Surrogate-model predictions

Interstitial La (La_i) diffusion in 4H-SiC [P6_3mc, #186] (charge state +1) was studied in ML-predicted HSE, where its migration barrier equals 2.28 eV. Ga_Zn–Sn_Zn in ZnO was studied in ML-estimated HSE (remark: shallow levels aren't counted), where its transition level ε(+3/+2) measured from the VBM equals 1.96 eV. Within ML-estimated HSE, Cl_F–Re_Ca in CaF2 [Fm-3m, #225] is found to have an E_b (E_F at midgap, positive = bound) of 0.84 eV. Y_Mo–H_i in 2H-MoS2 [P6_3/mmc, #194] was studied in ML-predicted HSE, where its E_b (Y_Mo^-1 + H_i^+1 -> (Y_Mo–H_i)^0, positive = bound) equals 0.86 eV. Interstitial Bi (Bi_i) diffusion in zinc-blende ZnS [F-43m, #216] (charge state -1) was studied in surrogate r²SCAN, where its migration barrier equals 0.92 eV. Interstitial Au (Au_i) diffusion in ZnTe (charge state +1) was studied in ML-estimated r²SCAN, where its migration barrier equals 0.38 eV. Within surrogate HSE, B_In–B_In in InP is found to have an E_b (E_F at the VBM, positive = bound) of -0.24 eV. Te_O–Li_i in cubic Sc2O3 was studied in ML-predicted HSE, where its E_b (Te_O^+4 + Li_i^+1 -> (Te_O–Li_i)^+5, positive = bound) equals -0.54 eV. Within ML-HSE, interstitial F next to interstitial N in diamond-cubic Ge [Fd-3m] is found to have an E_b (neutral defects, positive = bound) of 1.59 eV. Within surrogate HSE, Be_La–O_i in hexagonal La2O3 is found to have an E_b (Be_La^+1 + O_i^0 -> (Be_La–O_i)^+1, positive = bound) of 0.83 eV. Within ML-HSE, Al_Si–Be_Hf in hafnon (HfSiO4) is found to have an E_b (Al_Si^-1 + Be_Hf^0 -> (Al_Si–Be_Hf)^-1, positive = bound) of 0.94 eV. Within ML-HSE, Mg_Zr–Cu_i in monoclinic ZrO2 [P2_1/c, #14] is found to have an E_b (neutral defects, positive = bound) of 6.06 eV.